Estimated by a model fitted to DFT

Formula & Space group & Case & Functional & Remark & Result \\
\hline
rutile SnO$_2$ & P4$_2$/mnm, No. 136 & Mg$_\text{Sn}$-Li$_\text{i}$ complex & ML-HSE06 & - & binding energy for Mg$_\text{Sn}$[2-] + Li$_\text{i}$[+] → (Mg$_\text{Sn}$-Li$_\text{i}$)[-] (> 0 is attractive) 1.38 eV \\
alpha-Al$_2$O$_3$ & - & F$_\text{O}$-Fe$_\text{i}$ complex & ML-predicted HSE06 & shallow levels aren't counted & (3+/2+) thermodynamic transition level above the valence band edge 2.67 eV \\
4H-SiC & - & Bi$_\text{C}$-O$_\text{i}$ complex & ML-estimated HSE06 & shallow levels aren't counted & (3+/2+) thermodynamic transition level above the valence band edge 0.14 eV \\
cubic diamond (C) & - & Pd$_\text{C}$-Sn$_\text{C}$ complex & ML-HSE06 & - & binding energy for Pd$_\text{C}$[+] + Sn$_\text{C}$[0] → (Pd$_\text{C}$-Sn$_\text{C}$)[+] (> 0 is attractive) 1.08 eV \\
Ge & - & C$_\text{Ge}$-Fe$_\text{Ge}$ complex & estimated HSE06 & - & binding energy for C$_\text{Ge}$[0] + Fe$_\text{Ge}$[0] → (C$_\text{Ge}$-Fe$_\text{Ge}$)[0] (> 0 is attractive) 0.31 eV \\
MgO & - & La$_\text{Mg}$-P$_\text{O}$ complex & ML-estimated HSE06 & shallow levels aren't counted & (6+/4+) thermodynamic transition level above the valence band edge 0.18 eV \\
LaAlO$_3$ & R$\bar{3}$c, No. 167 & Ta$_\text{i}$ diffusion, rhombohedral, q=+2 & estimated HSE06 & - & migration barrier 1.77 eV \\
InP & - & Sr$_\text{In}$-Mn$_\text{i}$ complex & ML-HSE06 & - & binding energy for Sr$_\text{In}$[-] + Mn$_\text{i}$[+] → (Sr$_\text{In}$-Mn$_\text{i}$)[0] (> 0 is attractive) 0.62 eV \\
GaN & - & Mn$_\text{Ga}$-O$_\text{i}$ complex & ML-estimated HSE06 & - & binding energy for Mn$_\text{Ga}$[+] + O$_\text{i}$[0] → (Mn$_\text{Ga}$-O$_\text{i}$)[+] (> 0 is attractive) 0.87 eV \\
monoclinic HfO2 & P21/c & Ta on Hf's site next to Ti on Hf's site & ML-predicted HSE06 & shallow levels aren't counted & (2-/3-) thermodynamic transition level above the valence band edge 5.63 eV \\
quartz (SiO$_2$) & P3$_2$21, No. 154 & C$_\text{O}$-I$_\text{O}$ complex & estimated HSE06 & - & binding energy for C$_\text{O}$[2-] + I$_\text{O}$[+] → (C$_\text{O}$-I$_\text{O}$)[-] (> 0 is attractive) 3.44 eV \\
GaAs & - & Al$_\text{Ga}$-Mn$_\text{i}$ complex & ML-predicted HSE06 & shallow levels aren't counted & (+/0) thermodynamic transition level above the valence band edge 0.87 eV \\